Surrogate-model predictions

Calculations on substitutional Se on the As sublattice paired with interstitial Cu in CuAu-I ordered InGaAs2 (an ordered alloy) with estimated HSE06 yield an energy lowering upon pairing, Se_As(+1) + Cu_i(+1) + 2 e⁻ → Se_As–Cu_i(0) of -0.28 eV.
With ML-estimated HSE06, we obtain for one Ca atom in place of a host Ga atom next to the Hf_Ga substitutional defect in wurtzite GaN a binding energy of the pair in charge state 0 of 0.57 eV.
With surrogate HSE06, we obtain for interstitial H next to interstitial vanadium (V, which isn't a vacancy) in 3C-SiC [F-43m] an association energy for Fermi level in the middle of the gap (positive if bound) of 0.82 eV.
Calculations on Ta occupying one Ga site directly beside O occupying one P site in zinc-blende GaP with estimated HSE06 yield a binding energy for O_P(+1) + Ta_Ga(+1) → O_P–Ta_Ga(+2) of 0.1 eV.
With ML-estimated HSE06, we obtain for the Cu interstitial next to the Al monovacancy in alpha-Al2O3 a charge-conserving binding energy for v_Al(-3) + Cu_i(+1) → v_Al–Cu_i(-2) of 2.81 eV.
Calculations on the O_F-V_F pair in fluorite CaF2 with estimated HSE06 yield a pair binding energy (O_F(-1) + v_F(-1) → O_F–v_F(-2)) of -0.55 eV.
With ML-estimated HSE06, we obtain for C on O's site next to Li on Zr's site in baddeleyite (ZrO2) a reaction energy gain for C_O(+1) + Li_Zr(-3) → C_O–Li_Zr(-2) of 1.5 eV.
With estimated HSE06, we obtain for a single Y atom replacing Zr directly beside W occupying one Zr site in Hf0.5Zr0.5O2 in hafnia's polar orthorhombic form, with Hf and Zr in alternate (001) planes a charge-conserving binding energy for W_Zr(0) + Y_Zr(-1) → W_Zr–Y_Zr(-1) of 0.03 eV.
With surrogate HSE06, we obtain for the V_N-Be_i complex in β-Si3N4 [P63/m] a binding energy for v_N(-1) + Be_i(+2) → v_N–Be_i(+1) of 3.72 eV.
Calculations on the 1NN complex of the Cr_i defect with the Mg-on-B substitution in h-BN [P63/mmc] with surrogate HSE06 yield a complex binding energy for total charge 0 of 2.21 eV.
Calculations on Cl on Ge's site next to interstitial Na in α-Ge with estimated HSE06 yield a stabilization energy of the pair in Cl_Ge(+1) + Na_i(+1) → Cl_Ge–Na_i(+2) of 0.43 eV.
With ML-HSE06, we obtain for a complex of one Sr atom in place of a host Si atom and O at an interstitial site at nearest-neighbour separation in α-quartz SiO2 a binding energy, neutral complex from neutral partners of 2.63 eV.
With ML-predicted HSE06, we obtain for Sn on Cd's site next to a vacancy of Cd in zinc-blende CdTe an association energy for Sn_Cd(0) + v_Cd(-2) → Sn_Cd–v_Cd(-2) of 0.21 eV.
With ML-estimated HSE06, we obtain for the 1NN complex of the Be interstitial with an extra K atom between lattice sites in A-type La2O3 a binding energy (positive if they attract) (Be_i(0) + K_i(-1) → Be_i–K_i(-1)) of 0.24 eV.
Calculations on a complex of one Ba atom in place of a host In atom and one H atom in an interstitial position at nearest-neighbour separation in zinc-blende InP with ML-HSE06 yield a E_B (neutral) of 1.97 eV.
With estimated HSE06, we obtain for sulfur substituting for nitrogen paired with tantalum substituting for aluminum in wurtzite AlN a reaction energy gain for S_N(0) + Ta_Al(0) → S_N–Ta_Al(0) of 1.1 eV.
With ML-HSE06, we obtain for Li on Sn's site next to Zn on Sn's site in rutile SnO2 a binding energy of the pair in charge state -1 of 1.71 eV.
Calculations on the 1NN complex of the F_i defect with Nb at a site normally held by Mo in 2H-MoS2 [P63/mmc] with surrogate HSE06 yield a defect-pair binding energy for Nb_Mo(-1) + F_i(-1) → Nb_Mo–F_i(-2) of -0.34 eV.
With ML-estimated HSE06, we obtain for an extra, interstitial Fe atom beside a Ga atom occupying a Zn site in zinc-blende ZnSe a binding energy of the -1 complex of 0.32 eV.
Calculations on interstitial Co next to interstitial Mn in silicon with ML-predicted HSE06 yield a binding energy (positive if they attract) (Fermi level at the conduction band's bottom) of 0.75 eV.
With ML-estimated HSE06, we obtain for Cu on Ga's site next to Li on Ga's site in beta-Ga2O3 [C2/m] a neutral complex dissociation energy of 1.04 eV.
With ML-HSE06, we obtain for the C_Se-Sn_W complex in 2H-WSe2 a binding energy for C_Se(-1) + Sn_W(-1) → C_Se–Sn_W(-2) of 0.15 eV.
With surrogate HSE06, we obtain for N on the O site next to Nb at an In site in bixbyite In2O3 a binding energy with pair and constituents neutral of 2.02 eV.
Calculations on the 1NN complex of an extra Na atom between lattice sites with the S-on-C substitution in C [Fd-3m] with surrogate HSE06 yield a binding energy of the -1 complex of 3.01 eV.